ML-r2SCAN predicts that AlLa on amorphous ZrO2 (remark: a learned potential made the glass) has a work of separation with slabs frozen at the interface geometry of 3.1 J/m².
ML-r2SCAN gives Sr3Cd on top of a-ZrO2, with 7 interfacial O atoms per nm² (remark: a learned potential made the glass) a work of separation with slabs frozen at the interface geometry of 3.2 J/m².